Estimates for ideal, clean interfaces

| Crystal | Method | Remark | Work of separation [J/m²] |
|---|---|---|---|
| hexagonal Co(0001) on PbS(110) | ML-predicted r2SCAN+rVV10 | this method failed a lab check: work of separation | 1.67 |
| P6322 Ni3N(0001) on I4/mmm Y2BiO2(001) | ML-predicted r2SCAN+rVV10 | - | 3.65 |
| Fm-3m Pt(100) on P63/mcm Hf5Si3(0001) | ML-predicted r2SCAN+rVV10 | - | 6.52 |
| Fddd TiSi2(010) on R-3m Bi2GeTe4(0001) | ML-predicted r2SCAN+rVV10 | this method failed a lab check: work of separation | 0.85 |
| TbPO₄(100) on HfSiO₄(100) | ML-predicted r2SCAN+rVV10 | - | 2.15 |
| C2/m CuAl(001) on Cmcm TiSi2(001) | ML-predicted r2SCAN+rVV10 | - | 2.7 |
| TaRu(110) on ZnWO₄(111) | ML-predicted r2SCAN+rVV10 | this method failed a lab check: work of separation | 2.39 |
| NiB(010) on TiN(100) | ML-predicted r2SCAN+rVV10 | - | 3.02 |